crystal, symmetry, method, energy of the lowest plasmon mode [eV]
Ba3Ga3Ge2, "Cmcm, #63", ML-r2SCAN meta-GGA, 11
La3Hf2ZrGaNiPt3, "Cm, #8", ML-r2SCAN meta-GGA, 13
Ba2InNAs, "P21/m, #11", ML-r²SCAN+rVV10, 10
Hf5Sn3, "P63/mcm, #193", ML-r2SCAN meta-GGA, 17
AuHf4N3, "R-3m, #166", ML-r2SCAN meta-GGA, 15
Ti3NbSe2C2, "P2/m, #10", ML-r2SCAN meta-GGA, 22
La3RuMg2, "P2/m, #10", ML-r2SCAN meta-GGA, 11
IrPdAuZn, "F-43m, #216", ML-r2SCAN meta-GGA, 19
Ba2PdAu3Ga4, "Cmm2, #35", ML-r2SCAN meta-GGA, 11
ScTi2Ru, "P4mm, #99", ML-r2SCAN meta-GGA, 11
Fr4Cs4Cu2Bi3O8, "C2/m, #12", ML-r²SCAN+rVV10, 1
Hf6Zr3Zn3Cu5, "P21/m, #11", ML-r2SCAN meta-GGA, 16
Ca2PdZn2P3, "P63/mmc, #194", ML-r2SCAN meta-GGA, 13
Y2GaN, R-3m, ML-r2SCAN meta-GGA, 13
VScMg2, "Cmm2, #35", ML-r2SCAN meta-GGA, 12
Mg5MnAu10F, "Imm2, #44", ML-r2SCAN meta-GGA, 10
Ca2Ti3Zn3CuAu2, "Cm, #8", ML-r2SCAN meta-GGA, 13
SrLa3Cr8Si8C4, "Imm2, #44", ML-r2SCAN meta-GGA, 16
Mn5Ir4B24, "P2/m, #10", ML-r2SCAN meta-GGA, 23
GdTiAu, "I4/mmm, #139", ML-r2SCAN meta-GGA, 13
Sc8GeAs3Se4, "R-3m, #166", ML-r2SCAN meta-GGA, 18
PdAuB, "Cmcm, #63", ML-r2SCAN meta-GGA, 17
Y2ZrMgC, "P4/mmm, #123", ML-r2SCAN meta-GGA, 13
La12Nb4Ge5Te14Se3, "Pmmm, #47", ML-r²SCAN+rVV10, 15
HfCu5AgRu5, "Pmmn, #59", ML-r2SCAN meta-GGA, 11
V4ZnAlSb2, "P-6m2, #187", ML-r2SCAN meta-GGA, 17
CaCu5Ga7, "Imm2, #44", ML-r2SCAN meta-GGA, 14
CoNi2Ga, "Fm-3m, #225", ML-r2SCAN meta-GGA, 15
Ca2HfRh3, "P4/mmm, #123", ML-r2SCAN meta-GGA, 11
Ac3SnS2, "P-3m1, #164", ML-r2SCAN meta-GGA, 12
LaMn4Si2Mo2, "Fm-3m, #225", ML-r2SCAN meta-GGA, 17
Os3PtAl4, Pmmm, ML-r2SCAN meta-GGA, 23